# Approximate values from a learned model for known or invented materials

When interstitial Cu in NaLaGa4S8 (Fddd) (in the growth that favours it most) is calculated with ML-r²SCAN with HSE06 band edges (remark: further charges may be stable), the formation energy with Fermi level in mid gap is 0.51 eV.